Estimates, from a fitted model

# ML-estimated heat of formation [eV/atom]; ML-estimated volume per atom [Å³]; ML-estimated bulk modulus [GPa]; ML-estimated room-temperature thermal conductivity [W/m·K]; ML-estimated T_m [kelvin]
Zn₃NiO₄: -1.6, 10.0, 170, 8, 1869
Tl(LiS)₂: -1.0, 20, 27, 1.3, 928
Sb₂Zn₂S₇: -0.42, 23, 26, 1.3, 866
niobium monoselenide: -0.78, 17.6, 140, 21, 1978
Cu₁₂La₄S₁₃ (space group I-43m, #217): -1.1, 18.4, 78, 0.9, 1408
NdCu5Ge: -0.29, 15.1, 110, 23, 1266
Ru₃C₂: 0.12, 10.6, 320, 22, 1914
P₂SO₆: -1.9, 13.9, 21, 3.7, 526
SrGdIr: -0.47, 28, 54, 8, 1379
Tm₀.₀₂Ho₀.₉₈Bi (space group Fm-3m, #225): -1.1, 30, 61, 13, 2177
Sr₃TiSnO₇: -3.0, 13.4, 140, 2.1, 2119
YGeF₇: -3.4, 13.4, 49, 2.8, 891
Mg₂Se₃O₉: -1.6, 13.1, 49, 3.0, 948
In₂Sb₄Se₁₁: -0.32, 27, 32, 1.0, 875
MoSiTi: -0.68, 14.9, 190, 16, 2415
K₂PtF₄: -2.3, 17.7, 28, 1.4, 889